ML estimates for known or invented materials (not first-principles results):

GeSrZn in P6<sub>3</sub>/mmc, No. 194 by ML-DFT (r2SCAN) → shear modulus 41.1 GPa
AlFeNaO<sub>11</sub>P<sub>3</sub> in Pnma, No. 62 by ML-r2SCAN+U → shear modulus 52 GPa